These calculated values have been blurred a little, so none is exact

Q: What does approximate HSE06 give for substitutional P paired with substitutional P in Si?
A: The E_c − ε(+/0) is 0.15 eV.

Q: What does approximate HSE06 give for C on O's site next to Sr on Hf's site in monoclinic HfO2 in P21/c?
A: The E_bind (positive if bound) for (C(O)-Sr(Hf)) (q = -4) formed from C(O) (q = -2) + Sr(Hf) (q = -2) is -2.1 eV.

Q: What does approximate HSE06 give for an oxygen–silicon divacancy in ZrSiO4 in #141 (remark: v_O–v_Si can rearrange into a lower defect; v_Si can rearrange into a lower defect)?
A: The E_bind (positive if bound) for Fermi level in the middle of the gap is 5.37 eV.

Q: What does approximate HSE06 give for P on S's site next to Se on S's site in 2H-MoS2 in P63/mmc (remark: P_S–Se_S(-1) has its parts in two layers)?
A: The E_bind (positive if bound) for (P(S)-Se(S)) (q = -1) formed from P(S) (q = -1) + Se(S) (q = 0) is 0.02 eV.

Task: estimate the approximate HSE06 result for substitutional C on the N site paired with substitutional S on the N site in AlN.
Answer: E_bind (positive if bound) for Fermi level at the conduction band minimum 0.44 eV

Q: What does approximate HSE06 give for N on O's site next to a vacancy of O in monoclinic ZrO2 in P21/c (remark: N_O–v_O(+6) may not be converged)?
A: The E_bind (positive if bound) for (N(O)-V(O)) (q = +6) formed from N(O) (q = +4) + V(O) (q = +2) is -0.61 eV.

Q: What does approximate HSE06 give for substitutional Nb on the Ti site paired with H in an interstitial position in rutile (TiO2) (remark: sensitive to the host's soft mode)?
A: The E_bind (positive if bound) for Fermi level in the middle of the gap is -0.39 eV.

Q: What does approximate HSE06 give for C on Si's site next to O on C's site in 4H-SiC in P63mc?
A: The E_bind (positive if bound) for (C(Si)-O(C)) (q = 0) formed from C(Si) (q = 0) + O(C) (q = 0) is 1.95 eV.

Task: estimate the approximate HSE06 result for substitutional W on the In site paired with an In monovacancy in InGaZnO4 in #10 (atomically ordered alloy) (remark: W_In(+3) may not be converged; the host may rearrange around v_In(0)).
Answer: E_bind (positive if bound) for Fermi level at the valence band maximum 0.55 eV

Task: estimate the approximate HSE06 result for substitutional Ge paired with substitutional S in diamond (C).
Answer: ε(+/0) − E_v 3.47 eV

Q: What does approximate HSE06 give for substitutional Ti on the Si site in β-Si3N4 in #176?
A: The ε(-/2-) − E_v is 4.81 eV.

Q: What does approximate HSE06 give for Sr on La's site next to a vacancy of O in rhombohedral LaAlO3 in R-3c?
A: The E_bind (positive if bound) for (Sr(La)-V(O)) (q = +1) formed from Sr(La) (q = -1) + V(O) (q = +2) is 0.36 eV.

Q: What does approximate r2SCAN give for Ag diffusing interstitially in GeO2 in #136 (rutile, +2 charge state, unpaired electrons: 1)?
A: The migration energy along [0 0 1] is 0.23 eV.

Q: What does approximate HSE06 give for Ni migration by the interstitial mechanism in GaN in P63mc (wurtzite, charge +2, unpaired electrons: 2)?
A: The migration energy barrier E_m parallel to the (0 0 1) plane is 2.43 eV.

Q: What does approximate HSE06 give for Ru diffusing interstitially in Al2O3 in #167 (corundum, +1 charge state, unpaired electrons: 1)?
A: The migration energy barrier E_m parallel to the (0 0 1) plane is 2.57 eV.

Task: estimate the approximate HSE06 result for substitutional Zr on the Ga site paired with H in an interstitial position in monoclinic Ga2O3.
Answer: E_bind (positive if bound) for Fermi level in the middle of the gap -0.28 eV